A fitted model's guesses for materials that may not exist (not calculations)

orthorhombic Y2Rh5Ga4 intermetallic (space group Fmmm) | ML-DFT-r2SCAN | shear modulus G 56 GPa
monoclinic KAgGeS3 (space group Pc) | ML-r2SCAN+rVV10 | average electron effective mass 0.4 m0
In0.625Ga0.375As0.875Sb0.125/Al0.3125Ga0.6875As0.75Sb0.25 heterojunction on AlP(001) | ML-HSE06 with spin–orbit coupling (remark: this method failed a lab check) | hole barrier from In0.625Ga0.375As0.875Sb0.125 into Al0.3125Ga0.6875As0.75Sb0.25 0.2 eV
CaMnTe2 (space group R-3m), Te on Ca's site | ML-DFT-HSE06 (remark: further charges may be stable) | (1−/0) acceptor level above the valence band 1.1 eV
tetragonal FrRbCuPdCl6 (space group I4/mmm) | ML-DFT-HSE06 | estimated energy gap 1.6 eV
amorphous SiO2/HfO2 with a mixed-oxide dipole layer (50% Mg, 50% Mo) | ML-DFT-r2SCAN (remark: a learned potential made the glass; this method failed a lab check; the HfO2 is largely crystalline) | ΔVT -0.23 V
rhombohedral calcium copper telluride CaCu2Te2 (space group R-3m), neutral Te vacancy, Te-rich regime | ML-DFT-r2SCAN | defect formation enthalpy ΔHf 2.9 eV
Ba2MgTlHSe3O2 (space group P-1) | ML-DFT-r2SCAN (remark: without LO-TO splitting) | maximum zone-center phonon frequency (no LO-TO splitting) 2985 cm^-1
tetragonal AlGaAs2(100) [zincblende (110)]/trigonal InSiTe3(0001) stack | ML-r2SCAN+rVV10 (remark: this method failed a lab check) | work of separation 0.3 J m⁻²
Mg(0001) on BaO-ended BaZrO3(001) (cubic perovskite structure) | ML-r2SCAN+rVV10 with HSE06 band edges | n-type Schottky barrier 0.9 eV
monoclinic Nb2V4Sb3C3 (space group C2/c) | ML-DFT-r2SCAN | plasma energy 2.9 eV
trigonal strontium calcium molybdenum nitride Sr2CaMo3N6 (space group P321), substitutional O on the N site | ML-DFT-HSE06 (remark: further charges may be stable) | (0/1+) donor level above the valence band 0.7 eV